ML estimates for real and hypothetical materials (not simulated directly):

We ran ML-HSE06 on Ba9 P6 Se32 Sn10 (space group P-1) and found that its estimated min. direct gap is 1.8 eV.
When Rb4 S2 Se1 Te3 V2 (space group C2/m) is calculated with ML-r²SCAN+rVV10, the estimated min. direct gap is 0.7 eV.
When H10 O10 P6 (space group P21) is calculated with ML-HSE06, the estimated min. direct gap is 7.0 eV.
When ZnCdSeS (space group R3m) is calculated with ML-GW (G₀W₀@HSE06), the estimated min. direct gap is 2.3 eV.
When Co1 Na1 O2 (space group C2/m) is calculated with ML-HSE06, the estimated min. direct gap is 4.1 eV.
When Cr2 Ni1 O9 P2 (space group Pnma) is calculated with ML-HSE06, the estimated min. direct gap is 3.4 eV.
When K1 O1 Rb2 Se3 V1 (space group I-4m2) is calculated with ML-r²SCAN+rVV10, the estimated min. direct gap is 1.7 eV.
When As2O2Se (space group C2/c) is calculated with ML-GW (G₀W₀@r²SCAN), the estimated min. direct gap is 3.1 eV.
We ran ML-r²SCAN+U on Ni2GeSnO6 (space group Pmma) and found that its estimated min. direct gap is 1.7 eV.
We ran ML-HSE06 on C16H14Cu2I2N4O2 (space group P21/c) and found that its estimated min. direct gap is 2.1 eV.
When Cs11Sb3Mg13 (space group Pm) is calculated with ML-HSE06, the estimated min. direct gap is 0.7 eV.
When Be1 Pt4 S5 (space group I-4m2) is calculated with ML-HSE06, the estimated min. direct gap is 1.8 eV.
When In1 Li1 N4 Si2 (space group Pc) is calculated with ML-r2SCAN, the estimated min. direct gap is 3.6 eV.
When α-Li3BN2 is calculated with ML-r2SCAN, the estimated min. direct gap is 4.2 eV.
We ran ML-HSE06 on AgMg2GaO4 (space group I-42m) and found that its estimated min. direct gap is 2.9 eV.
We ran ML-PBEsol on Cu1 Ga1 S2 (space group Pna21) and found that its estimated min. direct gap is 0.8 eV.
When Bi1 Nb1 O4 (space group C2) is calculated with ML-r2SCAN, the estimated min. direct gap is 3.4 eV.
We ran ML-HSE06 on F5 Li1 Sn2 (space group P-1) and found that its estimated min. direct gap is 4.4 eV.
We ran ML-HSE06 on C12H8Cu3N14O6 (space group P-1) and found that its estimated min. direct gap is 3.0 eV.
We ran ML-HSE06 on La4 N2 S1 Te2 (space group C2/m) and found that its estimated min. direct gap is 1.3 eV.
We ran ML-HSE06 on Cu1 Hf1 O5 Sn1 (space group Pmc21) and found that its estimated min. direct gap is 3.5 eV.
When Mn2 N18 Ra9 Re6 Ti1 (space group P1) is calculated with ML-r2SCAN, the estimated min. direct gap is 0.7 eV.
When Ac2 Ni1 Sr1 Te5 (space group Pm) is calculated with ML-r2SCAN, the estimated min. direct gap is 0.5 eV.
When C10H12MgN4O6 (space group P-1) is calculated with ML-r²SCAN+rVV10, the estimated min. direct gap is 3.6 eV.
We ran ML-HSE06 on Cs8Na4AlIn3As8 (space group Ibam) and found that its estimated min. direct gap is 1.7 eV.
We ran ML-r²SCAN+rVV10 on O2 Sc2 Se1 (space group C2/c) and found that its estimated min. direct gap is 2.5 eV.
We ran ML-HSE06 on As2 Cu4 O5 (space group C2) and found that its estimated min. direct gap is 2.1 eV.
When CsI (space group P212121) is calculated with ML-r²SCAN+rVV10, the estimated min. direct gap is 4.5 eV.
When Tl2CaBr4 (space group Pbam) is calculated with ML-HSE06, the estimated min. direct gap is 3.8 eV.
We ran ML-HSE06 on Ga1 In1 P6 Zn6 (space group P1) and found that its estimated min. direct gap is 1.8 eV.
We ran ML-HSE06 on I3 Na6 Se4 Ta1 (space group R3) and found that its estimated min. direct gap is 3.3 eV.
When GaFeGeO5 (space group P1) is calculated with ML-r2SCAN, the estimated min. direct gap is 1.8 eV.